rhombohedral Sc$_{4}$B$_{6}$O$_{15}$ in R3 by ML-r2SCAN, quasi-harmonic to first order => mean linear thermal expansion at 300 K by r2SCAN 2.9 10⁻⁶/K
TaNbC2 in P4/mmm by ML-GGA-PBEsol => resistivity at 300 K 16.2 μΩ cm
amorphous Ga73N27 at 2.535 g/cm³ by ML-r2SCAN+rVV10 (remark: a learned potential made the glass) => formation energy -0.12 eV/atom
a-TiMgON (30.6 at.% Ti, 10.2 at.% Mg, 34.9 at.% O and 24.3 at.% N) by ML-r2SCAN with HSE06's shift (remark: a learned potential made the glass; this method failed a lab check) => predicted Tauc gap 3.12 eV
a-AlScON (24.8 at.% Al, 19.5 at.% Sc, 34 at.% O and 21.7 at.% N) by ML-r²SCAN (remark: a learned potential made the glass) => formation energy -2.53 eV/atom
amorphous hafnium calcium oxide (Hf$_{0.61}$Ca$_{0.39}$O$_{1.61}$) by ML-r2SCAN+rVV10 (remark: a learned potential made the glass) => Young's modulus 111 GPa
a-SiYTiON (18.9 at.% Si, 18.5 at.% Y, 2 at.% Ti, 43.1 at.% O and 17.6 at.% N) by ML-r²SCAN (remark: a learned potential made the glass) => formation energy -2.78 eV/atom
Pmmn TaNi$_{3}$ (010) on top of C2/m GaTe (20-1) by ML-r2SCAN+rVV10 with HSE06 band edges (remark: this method failed a lab check) => electron barrier 0.97 eV
N-terminated diamond (001) with a RhTe$_{2}$ overlayer by ML-r2SCAN with HSE06 band edges (remark: this method failed a lab check) => electron barrier 3.31 eV
CsBiTe2 in R-3m by ML-r2SCAN+rVV10 => bulk modulus 29.3 GPa
P2$_{1}$/c Ba$_{2}$TiO$_{4}$ (010) covered by R-3 CaSnF$_{6}$ (01-12) by ML-r2SCAN+rVV10 with HSE06 band edges => valence offset (film less substrate) -4.72 eV
BaSbSe$_{2}$F bilayer by ML-r2SCAN+rVV10 (remark: this method failed a lab check) => work of separation 0.332 J/m²